Surrogate-model predictions

1. GaN, tin–iodine defect pair (Sn_Ga–I_N): estimated HSE06 (remark: shallow levels aren't counted) transition level above valence band (+3/+1) 2.23 eV
2. h-BN, hydrogen–barium defect pair (H_i–Ba_B): surrogate HSE06 (remark: shallow levels aren't counted) transition level above valence band (+1/0) 1.04 eV
3. bixbyite In2O3 (Ia-3), P on In's site next to S on O's site: surrogate HSE06 (remark: shallow levels aren't counted) transition level above valence band (+6/+4) 0.53 eV
4. baddeleyite (O2Zr), lithium–copper defect pair (Li_Zr–Cu_Zr): ML-estimated HSE06 (remark: shallow levels aren't counted) transition level above valence band (-1/-2) 1.23 eV